Predictions of a model fitted to DFT for known or invented materials

RuBaO4(010) surface (P2_1/c), from the bulk band edges by ML-DFT-r2SCAN → ionization potential (IP) 5.21 eV
InFrK2F6(111) surface (Fm-3m), from the bulk band edges by ML-DFT-r2SCAN → ionization potential (IP) 6.74 eV
Cu2GeO3(12-30) surface (P6_3/m), from the bulk band edges by ML-DFT-HSE06 → ionization potential (IP) 6.07 eV
W2InKO8(10-12) surface (P-3m1), from the bulk band edges by ML-DFT-r2SCAN → ionization potential (IP) 8.34 eV